Surrogate-model predictions for possibly hypothetical materials.

ML-r²SCAN with HSE06's shift run on amorphous tantalum zirconium aluminum oxide (Zr/(Ta+Zr+Al) = 0.27, Al/(Ta+Zr+Al) = 0.24) (remark: a learned potential made the glass; this method failed a lab check) finished: predicted Tauc gap = 4.9 eV
ML-r²SCAN with HSE06's shift run on amorphous tellurium lutetium oxide (Lu/(Te+Lu) = 0.4) (remark: a learned potential made the glass; this method failed a lab check) finished: predicted Tauc gap = 3.8 eV
ML-r²SCAN with HSE06's shift run on amorphous lanthanum scandium aluminum hafnium oxide (Sc/(La+Sc+Al+Hf) = 0.27, Al/(La+Sc+Al+Hf) = 0.27, Hf/(La+Sc+Al+Hf) = 0.17) (remark: a learned potential made the glass; this method failed a lab check) finished: predicted Tauc gap = 5.6 eV
ML-r²SCAN with HSE06's shift run on amorphous Ti77Hf15Bi8 oxide (remark: a learned potential made the glass; this method failed a lab check) finished: predicted Tauc gap = 3.9 eV